Machine-learning estimates, not calculations

tetragonal MnIr (110)/fluorite-type PtIn₂ (111) / ML-predicted r2SCAN+rVV10 / work of separation (WoS) 2.74 J/m²
cubic PbTiO₃ (110)/tetragonal KInTe₂ (211) / ML-predicted r2SCAN+rVV10 / work of separation (WoS) 0.62 J/m²
tetragonal VNi₃ (112)/monoclinic Cu₆Sn₅ (110) / ML-predicted r2SCAN+rVV10 / work of separation (WoS) 3.08 J/m²
cubic RuAl (110)/spinel MgSc₂S₄ (110) / ML-predicted r2SCAN+rVV10 (remark: this method failed a lab check: work of separation) / work of separation (WoS) 1.52 J/m²
Im-3m Li(100) on Pm-3m NdZn(100) / ML-predicted r2SCAN+rVV10 / work of separation (WoS) 1.5 J/m²
tetragonal NbTe₄ (111)/α-GaF₃ (0001) / ML-predicted r2SCAN+rVV10 (remark: this method failed a lab check: work of separation) / work of separation (WoS) 0.73 J/m²
P42/n Zr3Si(110) on R-3m Sr3V2O8(01-12) / ML-predicted r2SCAN+rVV10 (remark: this method failed a lab check: work of separation) / work of separation (WoS) 1.8 J/m²
P-421m BaS3(101) on I4122 CdAs2(100) / ML-predicted r2SCAN+rVV10 / work of separation (WoS) 0.8 J/m²
rhombohedral Ti₅Al₂C₃ (0001)/B2 PrCd (111) / ML-predicted r2SCAN+rVV10 / work of separation (WoS) 2.69 J/m²
rhombohedral RbLuSe₂ (10-14)/zircon-type ZrSiO₄ (110) / ML-predicted r2SCAN+rVV10 / work of separation (WoS) 0.47 J/m²
P-6m2 WN(10-10) on P21/c Pb2O3(10-2) / ML-predicted r2SCAN+rVV10 (remark: this method failed a lab check: work of separation) / work of separation (WoS) 1.01 J/m²
Cu3Au-type NbIr₃ (111)/orthorhombic RuB₂ (001) / ML-predicted r2SCAN+rVV10 / work of separation (WoS) 4.31 J/m²
hexagonal TaB₂ (10-11)/bcc Cr (110) / ML-predicted r2SCAN+rVV10 / work of separation (WoS) 4.65 J/m²
α-Co₂Si (100)/orthorhombic HfSi (210) / ML-predicted r2SCAN+rVV10 / work of separation (WoS) 4.24 J/m²
cubic RbBr (110)/tetragonal PbTiO₃ (100) / ML-predicted r2SCAN+rVV10 / work of separation (WoS) 0.54 J/m²
CsCl-type VTc (110)/cubic InP (111)B / ML-predicted r2SCAN+rVV10 (remark: this method failed a lab check: work of separation) / work of separation (WoS) 3.23 J/m²